Q: What does ML-r2SCAN+rVV10 give for yttrium telluride (YTe2) (P-3m1, no. 164)?
A: The atomization energy per atom is 4.39 eV atom⁻¹.

Q: What does ML-r2SCAN+rVV10 give for Sb2S (P-3m1, no. 164) (remark: probably metallic, and in good metals electrons carry most of the heat)?
A: The lower limit of lattice thermal conductivity is 0.453 W m⁻¹ K⁻¹.